Estimates for ideal, clean interfaces

{"formula": "TaS2 (0001) [P6_3/mmc]/VB2 (10-12) [P6/mmm] junction", "xc": "ML-r²SCAN+rVV10", "work of separation [J/m²]": 1.84}
{"formula": "Mo3Al2C (100) [P4_132]/WP2 (010) [Cmc2_1] junction", "xc": "ML-r²SCAN+rVV10", "work of separation [J/m²]": 2.97}
{"formula": "Pm-3m CoAl(110) on Pmn21 TaIrTe4(001)", "xc": "ML-r²SCAN+rVV10", "work of separation [J/m²]": 0.98}
{"formula": "WN (10-10) [P-6m2]/MgMoN2 (0001) [P6_3/mmc] junction", "xc": "ML-r²SCAN+rVV10", "remark": "this method failed a lab check: work of separation", "work of separation [J/m²]": 2.29}
{"formula": "P-31m Ta2N(0001) on I41/amd TaBO4(110)", "xc": "ML-r²SCAN+rVV10", "remark": "this method failed a lab check: work of separation", "work of separation [J/m²]": 3.17}
{"formula": "Nb6C5 (021) [C2/m]/MgPd (110) [Pm-3m] junction", "xc": "ML-r²SCAN+rVV10", "work of separation [J/m²]": 2.51}
{"formula": "Sc3InN (111) [Pm-3m]/HoTl (111) [Pm-3m] junction", "xc": "ML-r²SCAN+rVV10", "work of separation [J/m²]": 2.36}
{"formula": "MoP (10-11) [P-6m2]/HfMo2 (110) [Fd-3m] junction", "xc": "ML-r²SCAN+rVV10", "work of separation [J/m²]": 4.53}
{"formula": "Fm-3m NdSe(100) on I4/mcm Mo2B(211)", "xc": "ML-r²SCAN+rVV10", "work of separation [J/m²]": 2.28}
{"formula": "I41md NbP(101) on Pm-3m ScAl3(110)", "xc": "ML-r²SCAN+rVV10", "work of separation [J/m²]": 2.61}
{"formula": "I-42m Cu2WS4(001) on R-3m B6O(01-12)", "xc": "ML-r²SCAN+rVV10", "work of separation [J/m²]": 1.26}
{"formula": "ZrC (100) [Fm-3m]/TaNi2 (001) [I4/mmm] junction", "xc": "ML-r²SCAN+rVV10", "work of separation [J/m²]": 3.34}
{"formula": "BaMg2P2 (0001) [P-3m1]/TlBr (110) [Pm-3m] junction", "xc": "ML-r²SCAN+rVV10", "work of separation [J/m²]": 0.65}
{"formula": "CuZn (110) on a polar orthorhombic hafnia-structured ZrO2 (100) substrate", "xc": "ML-r²SCAN+rVV10", "remark": "this method failed a lab check: a work of adhesion's change between two substrates", "work of separation [J/m²]": 0.96}
{"formula": "Re (10-11) [P6_3/mmc]/MoO3 (100) [Pnma] junction", "xc": "ML-r²SCAN+rVV10", "remark": "this method failed a lab check: work of separation", "work of separation [J/m²]": 2.09}
{"formula": "I4/mcm Nb5Si3(100) on I4/mmm Ba4As2O(001)", "xc": "ML-r²SCAN+rVV10", "remark": "this method failed a lab check: work of separation", "work of separation [J/m²]": 1.66}